Machine-learning estimates, not calculations

Q: What does ML-r²SCAN+rVV10 give for the Ag(110)/Ni3Se2(01-12) interface?
A: The work of separation is 1.14 J/m².

Task: estimate the ML-r²SCAN+rVV10 result for Ta(110) on top of NiGe(011) (remark: this method has passed no lab check, and failed one on pairs that react).
Answer: work of separation 3.68 J/m²

Q: What does ML-r²SCAN+rVV10 give for the ScGe(010)/ZrTe3(001) interface?
A: The work of separation is 1.31 J/m².

Q: What does ML-r²SCAN+rVV10 give for the Nb3B2(100)/TaP(101) interface?
A: The work of separation is 4.78 J/m².

Task: estimate the ML-r²SCAN+rVV10 result for the bcc W(110)/Li(111) interface.
Answer: work of separation 2.51 J/m²

Task: estimate the ML-r²SCAN+rVV10 result for the Nb(100)/CaTe(100) interface (remark: this method failed a lab check: work of separation).
Answer: work of separation 1.45 J/m²

Q: What does ML-r²SCAN+rVV10 give for the Ti(0001)/La2Zr2O7(110) interface (remark: this method failed a lab check: work of separation)?
A: The work of separation is 1.58 J/m².

Task: estimate the ML-r²SCAN+rVV10 result for the ZnO(10-10)/MgO2H2(0001) interface.
Answer: work of separation 0.92 J/m²

Task: estimate the ML-r²SCAN+rVV10 result for the TiRu(100)/Ga2AsP(100) [zincblende (110)] interface (remark: this method failed a lab check: work of separation).
Answer: work of separation 3.37 J/m²

Q: What does ML-r²SCAN+rVV10 give for the BaMoO3(110)/Ti8Se3(001) interface?
A: The work of separation is 2.52 J/m².

Q: What does ML-r²SCAN+rVV10 give for the HfSe2(0001)/GdNbO4(110) interface?
A: The work of separation is 0.38 J/m².

Task: estimate the ML-r²SCAN+rVV10 result for the NiGe(001)/KTbS2(0001) interface (remark: this method failed a lab check: work of separation).
Answer: work of separation 0.32 J/m²

Q: What does ML-r²SCAN+rVV10 give for the Ti3Ge(110)/CuPN2(110) interface (remark: this method failed a lab check: work of separation)?
A: The work of separation is 3.1 J/m².

Q: What does ML-r²SCAN+rVV10 give for Nb(110) on top of KMgF3(110) (remark: this method failed a lab check: a work of adhesion's change between two substrates)?
A: The work of separation is 0.74 J/m².

Task: estimate the ML-r²SCAN+rVV10 result for the ThGe(100)/β-W(100) interface.
Answer: work of separation 3.45 J/m²

Q: What does ML-r²SCAN+rVV10 give for the SbI3(01-12)/Na2S5(011) interface?
A: The work of separation is 0.34 J/m².

Q: What does ML-r²SCAN+rVV10 give for the Ta4N5(001)/ZrN(100) interface?
A: The work of separation is 2.83 J/m².

Q: What does ML-r²SCAN+rVV10 give for the Pt2Ge(11-21)/ZrSi(001) interface?
A: The work of separation is 3.65 J/m².

Q: What does ML-r²SCAN+rVV10 give for the CuAl2(110)/YbPd(110) interface?
A: The work of separation is 2.44 J/m².

Task: estimate the ML-r²SCAN+rVV10 result for the NbP(001)/In2O3(100) interface (remark: this method failed a lab check: work of separation).
Answer: work of separation 3.12 J/m²

Task: estimate the ML-r²SCAN+rVV10 result for the Ta2B(101)/MoP2(111) interface.
Answer: work of separation 4.07 J/m²

Task: estimate the ML-r²SCAN+rVV10 result for Fddd TiSi2(001) on P6/mmm SrPd5(0001).
Answer: work of separation 4.21 J/m²

Task: estimate the ML-r²SCAN+rVV10 result for I4/mcm W2B(101) on Fm-3m MgO(100) (remark: this method failed a lab check: work of separation).
Answer: work of separation 0.95 J/m²

Task: estimate the ML-r²SCAN+rVV10 result for the SiTe2(01-11)/Ag3Sn(001) interface.
Answer: work of separation 0.72 J/m²

Task: estimate the ML-r²SCAN+rVV10 result for the PdCu3(100)/Te(10-10) interface (remark: this method failed a lab check: work of separation).
Answer: work of separation 1.87 J/m²

Task: estimate the ML-r²SCAN+rVV10 result for the TbZn(110)/TiO(20-1) interface.
Answer: work of separation 2.29 J/m²

Q: What does ML-r²SCAN+rVV10 give for the Cu3Al(100)/Mo5Si3(110) interface?
A: The work of separation is 3.48 J/m².

Task: estimate the ML-r²SCAN+rVV10 result for the Pt(111)/LaSn3(100) interface.
Answer: work of separation 3.48 J/m²

Q: What does ML-r²SCAN+rVV10 give for the HfN(100)/AuZn(111) interface?
A: The work of separation is 2.05 J/m².

Task: estimate the ML-r²SCAN+rVV10 result for I-43d Y2C3(100) on Pm-3m NbO(100).
Answer: work of separation 2.56 J/m²

Task: estimate the ML-r²SCAN+rVV10 result for the TiSi2(010) (Cmcm)/PtSi(100) interface.
Answer: work of separation 3.31 J/m²

Q: What does ML-r²SCAN+rVV10 give for the Ta2Se(001)/Al(110) interface?
A: The work of separation is 0.53 J/m².